Estimates from a network trained on simulations (not first-principles results).

With ML-r²SCAN with HSE06's shift, we obtain for amorphous silicon aluminum strontium calcium oxide (Al/(Si+Al+Sr+Ca) = 0.17, Sr/(Si+Al+Sr+Ca) = 0.16, Ca/(Si+Al+Sr+Ca) = 0.06) (remark: a learned potential made the glass; this method failed a lab check) a predicted Tauc gap of 6.58 eV. Calculations on amorphous hafnium germanium aluminum zirconium oxide (Ge/(Hf+Ge+Al+Zr) = 0.23, Al/(Hf+Ge+Al+Zr) = 0.2, Zr/(Hf+Ge+Al+Zr) = 0.05) with ML-r²SCAN with HSE06's shift (remark: a learned potential made the glass; this method failed a lab check) yield a predicted Tauc gap of 5.36 eV. Calculations on amorphous Zr46Al30Si24 oxide with ML-r²SCAN with HSE06's shift (remark: a learned potential made the glass; this method failed a lab check) yield a predicted Tauc gap of 5.45 eV. With ML-r²SCAN with HSE06's shift, we obtain for a-In–As–Te–Se (24 at.% In, 10 at.% As, 60 at.% Te and 6 at.% Se) (remark: a learned potential made the glass; this method failed a lab check) a predicted Tauc gap of 0.81 eV. With ML-r²SCAN with HSE06's shift, we obtain for a-Ge–Te–Se (20 at.% Ge, 51 at.% Te and 29 at.% Se) (remark: a learned potential made the glass; this method failed a lab check) a predicted Tauc gap of 0.89 eV. With ML-r²SCAN with HSE06's shift, we obtain for amorphous Si39Hf36Ni25 oxide (remark: a learned potential made the glass; this method failed a lab check) a predicted Tauc gap of 5.27 eV. Calculations on amorphous Al14Se86 with ML-r²SCAN with HSE06's shift (remark: a learned potential made the glass; this method failed a lab check) yield a predicted Tauc gap of 1.41 eV. Calculations on amorphous Si45Y31Al24 oxynitride with 31% N with ML-r²SCAN with HSE06's shift (remark: a learned potential made the glass; this method failed a lab check) yield a predicted Tauc gap of 4.81 eV. Calculations on amorphous P44Zr31Hf25 oxynitride with 13% N with ML-r²SCAN with HSE06's shift (remark: a learned potential made the glass; this method failed a lab check) yield a predicted Tauc gap of 4.56 eV. Calculations on amorphous gallium aluminum oxide (Ga0.61Al0.39O1.5) with ML-r²SCAN with HSE06's shift (remark: a learned potential made the glass; this method failed a lab check) yield a predicted Tauc gap of 3.85 eV. With ML-r²SCAN with HSE06's shift, we obtain for amorphous In11Te72S17 (remark: a learned potential made the glass; this method failed a lab check) a predicted Tauc gap of 0.60 eV. Calculations on a-Ga–Ge–Se (30 at.% Ga, 19 at.% Ge and 51 at.% Se) with ML-r²SCAN with HSE06's shift (remark: a learned potential made the glass; this method failed a lab check) yield a predicted Tauc gap of 1.20 eV. With ML-r²SCAN with HSE06's shift, we obtain for amorphous Ta58Ga42 oxide (remark: a learned potential made the glass; this method failed a lab check) a predicted Tauc gap of 4.85 eV. With ML-r²SCAN with HSE06's shift, we obtain for amorphous lead tantalum oxide (Ta/(Pb+Ta) = 0.46) (remark: a learned potential made the glass; this method failed a lab check) a predicted Tauc gap of 3.78 eV. Calculations on amorphous Nb57Se38Ti5 oxide with ML-r²SCAN with HSE06's shift (remark: a learned potential made the glass; this method failed a lab check) yield a predicted Tauc gap of 4.00 eV. With ML-r²SCAN with HSE06's shift, we obtain for amorphous Mg67Ti33 oxide (remark: a learned potential made the glass; this method failed a lab check) a predicted Tauc gap of 4.46 eV. With ML-r²SCAN with HSE06's shift, we obtain for amorphous silicon bismuth niobium oxide (Bi/(Si+Bi+Nb) = 0.4, Nb/(Si+Bi+Nb) = 0.13) (remark: a learned potential made the glass; this method failed a lab check) a predicted Tauc gap of 4.14 eV. Calculations on amorphous hafnium strontium tantalum oxide (Sr/(Hf+Sr+Ta) = 0.4, Ta/(Hf+Sr+Ta) = 0.03) with ML-r²SCAN with HSE06's shift (remark: a learned potential made the glass; this method failed a lab check) yield a predicted Tauc gap of 5.40 eV. Calculations on amorphous indium zinc tin tungsten oxide (Zn/(In+Zn+Sn+W) = 0.27, Sn/(In+Zn+Sn+W) = 0.11, W/(In+Zn+Sn+W) = 0.04) with ML-r²SCAN with HSE06's shift (remark: a learned potential made the glass; this method failed a lab check) yield a predicted Tauc gap of 2.31 eV. Calculations on amorphous Hf50Si33Ta17 oxide with ML-r²SCAN with HSE06's shift (remark: a learned potential made the glass; this method failed a lab check) yield a predicted Tauc gap of 5.22 eV. Calculations on amorphous Fe47Hf23Y19Ba11 oxide with ML-r²SCAN with HSE06's shift (remark: a learned potential made the glass; this method failed a lab check) yield a predicted Tauc gap of 4.33 eV. With ML-r²SCAN with HSE06's shift, we obtain for amorphous phosphorus titanium oxide (Ti/(P+Ti) = 0.24) (remark: a learned potential made the glass; this method failed a lab check) a predicted Tauc gap of 4.20 eV. Calculations on a-Si–Te–Se (11 at.% Si, 80 at.% Te and 9 at.% Se) with ML-r²SCAN with HSE06's shift (remark: a learned potential made the glass; this method failed a lab check) yield a predicted Tauc gap of 0.66 eV. With ML-r²SCAN with HSE06's shift, we obtain for a-As–Te–Se (59 at.% As, 26 at.% Te and 15 at.% Se) (remark: a learned potential made the glass; this method failed a lab check) a predicted Tauc gap of 0.84 eV. Calculations on amorphous zirconium silicon magnesium oxide (Si/(Zr+Si+Mg) = 0.17, Mg/(Zr+Si+Mg) = 0.03) with ML-r²SCAN with HSE06's shift (remark: a learned potential made the glass; this method failed a lab check) yield a predicted Tauc gap of 5.23 eV. Calculations on amorphous zirconium silicon hafnium oxide (Zr0.74Si0.13Hf0.13O2) with ML-r²SCAN with HSE06's shift (remark: a learned potential made the glass; this method failed a lab check) yield a predicted Tauc gap of 5.21 eV. With ML-r²SCAN with HSE06's shift, we obtain for amorphous silicon zirconium calcium titanium oxide (Zr/(Si+Zr+Ca+Ti) = 0.38, Ca/(Si+Zr+Ca+Ti) = 0.14, Ti/(Si+Zr+Ca+Ti) = 0.06) (remark: a learned potential made the glass; this method failed a lab check) a predicted Tauc gap of 4.88 eV. With ML-r²SCAN with HSE06's shift, we obtain for a-SiAlTiON (26.6 at.% Si, 11.1 at.% Al, 2 at.% Ti, 33.2 at.% O and 27.1 at.% N) (remark: a learned potential made the glass; this method failed a lab check) a predicted Tauc gap of 3.80 eV. Calculations on a-AlSiON (29.1 at.% Al, 13.1 at.% Si, 33.5 at.% O and 24.3 at.% N) with ML-r²SCAN with HSE06's shift (remark: a learned potential made the glass; this method failed a lab check) yield a predicted Tauc gap of 4.87 eV. With ML-r²SCAN with HSE06's shift, we obtain for amorphous hafnium zinc aluminum sodium oxide (Zn/(Hf+Zn+Al+Na) = 0.3, Al/(Hf+Zn+Al+Na) = 0.27, Na/(Hf+Zn+Al+Na) = 0.1) (remark: a learned potential made the glass; this method failed a lab check) a predicted Tauc gap of 4.62 eV. Calculations on a-Pd–As–Se (6 at.% Pd, 55 at.% As and 39 at.% Se) with ML-r²SCAN with HSE06's shift (remark: a learned potential made the glass; this method failed a lab check) yield a predicted Tauc gap of 1.21 eV. With ML-r²SCAN with HSE06's shift, we obtain for a-Si–Te–Se (14 at.% Si, 37 at.% Te and 49 at.% Se) (remark: a learned potential made the glass; this method failed a lab check) a predicted Tauc gap of 0.95 eV.